Neural-network predictions (not first-principles results):

Calculations on Al on Zr's site in Zr3O3N2 (Cm) (in the growth that favours it most) with ML-r2SCAN with HSE06 band edges (remark: further charges may be stable) yield a ΔH_f (E_F = E_VBM + E_g/2) of 2.1 eV. With ML-r2SCAN, we obtain for the (221) surface of Ta3Al (Cmcm) an electron work function of 4.7 eV.